The following values are all machine-learning estimates of the named functional's results, rather than calculations or measurements. Some random noise has been added.

For the relaxed work of adhesion for TiN(001) bonded to Ta3N5(110) (pseudobrookite structure) with Cl impurities at 1.2e15 cm⁻² in between (remark: not checked against measurements), the estimated r2SCAN value is 0.21 J/m².
Q: What is the estimated r2SCAN relaxed separation energy per unit area for In(101) on FeB-type HfSi(111) with C at 1.00 monolayer coverage between them (remark: not checked against measurements)? A: 0.8 J/m².
In this work, the relaxed interfacial work of separation for the Ir(111)/RuO2(101) (rutile structure) boundary decorated with 4.1 N atoms per square nanometre (remark: this method has passed no lab check, and failed one on pairs that react) at the estimated r2SCAN+rVV10 level is about 1.75 J/m2.
Our estimated r2SCAN estimate of the separation energy per unit area (after relaxation, impurity kept on the side that minimizes the energy) for the interface between Co(0001) and molybdenum disilicide-type WSi2(001) containing Cl at 13.0 atoms per nm² (remark: not checked against measurements) is 2.2 J/m2.
The estimated r2SCAN+rVV10 result for the relaxed separation energy per unit area of RuAl(110) deposited over an amount of N equivalent to 0.42 ML on W2C(111) (ζ-Fe2N structure) (remark: this method has passed no lab check, and failed one on pairs that react) is 2.69 J/m².
For a system consisting of Ir(111)/fluorite-type SrF2(110) with a sheet density of 2.1e14 C atoms per cm² between film and substrate (remark: not checked against measurements), the estimated r2SCAN separation energy per unit area (after relaxation, impurity kept on the side that minimizes the energy) is 0.2 J/m².
What does estimated r2SCAN give for the relaxed film-substrate work of separation of a film of Al(111) on tetragonal zirconia-type HfO2(101) with O at an areal density of 2.2 nm^-2 at the interface (remark: not checked against measurements)? about 0.7 J/m².
This section concerns the interface between Tl(0001) and BaWO4(001) (scheelite structure) containing 1.0e15 Cl atoms per square centimetre (remark: this method failed a lab check: a work of adhesion's change between two substrates), whose relaxed separation work (lower of the values for leaving the impurity on the film or on the substrate) in estimated r2SCAN+rVV10 is 0.33 J/m².
Entry for the Mo(110)/FeSi-type CoSi(110) stack with 13.5 S atoms per square nanometre between the layers (remark: not checked against measurements): estimated r2SCAN relaxed work of adhesion = 1.6 J/m².
The estimated r2SCAN+rVV10 result for the relaxed work of separation (impurity left on the energetically preferred surface) of Ir(111)/B-ended aluminium diboride-type VB2(0001) with 3.7 atoms of P per square nanometre between film and substrate (remark: this method has passed no lab check, and failed one on pairs that react) is 2.0 J/m2.
